Estimates, from a fitted model

Columns: ML-estimated atomic volume [Å³]; ML-estimated highest optical mode frequency [cm⁻¹]; ML-estimated formation energy [eV/atom]; ML-estimated coefficient of thermal conductivity [W/(cm K)]
Na₂La₂LuTlS₆ | 25.4, 284, -1.9, 0.011
TiS₀.₁₅Se₁.₈₅ | 21.5, 333, -1.2, 0.027
Sm₆HoTl₃Ir | 27.8, 163, -0.52, 0.027
Rb2Sr3Mn2P6O21 | 14.11, 1186, -2.8, 0.016
Pr₀.₀₀₅₃Ni₀.₉₉₄₇F₂.₀₀₅₃ | 11.10, 520, -2.3, 0.10
SrKBi2Ta3O12 | 13.90, 897, -2.6, 0.013
Pr₂O₂CN₂ | 15.76, 1880, -2.3, 0.044
CsC₆BrO₂F₄ | 15.77, 1989, -1.0, 0.012
RhH2Ba3OCl9 | 24.0, 1305, -2.0, 0.0067
Yb₃C₈H₆BrO (P1̄, no. 2) | 12.33, 2804, -0.57, 0.024
Ca₂Mn₂BrF₇ | 15.26, 491, -3.4, 0.016
Na₂Zr₃OF₁₂ | 12.44, 636, -3.8, 0.019
Rb₃Fe₃V₄H₂O₁₇ | 14.12, 1415, -2.1, 0.022
Gd₃Cu₉(OH)₁₉Br₈ | 12.50, 2627, -1.3, 0.020
SrOs₄P₁₂ | 15.60, 509, -0.60, 0.072
Eu(BSe₂)₂ | 21.8, 718, -0.8, 0.024